Learned estimates of DFT results for possibly hypothetical materials

According to ML-DFT (r2SCAN), tetragonal MgMn$_4$AlGeB$_2$ (P4/mmm) has a plasma frequency ω$_p$ of 2.9 eV.

According to ML-r²SCAN, from the Fermi surface, orthorhombic ZrSe$_5$ (Cmcm) has a mean plasma energy ħω_p of 0.8 eV.

At the ML-DFT (r2SCAN) level, tetragonal Zr$_5$AuSb$_4$ (P4/mmm) shows a plasma frequency ω$_p$ of 3.8 eV.

According to ML-r²SCAN+rVV10, orthorhombic Sr$_2$GaBi (Pnma) has a plasma frequency ω$_p$ of 1.0 eV.